monoclinic Li3GdGe3I7Br5 (Cm, #8) was studied in ML-r²SCAN+rVV10, where its hole effective mass m_h* equals 0.6 mₑ.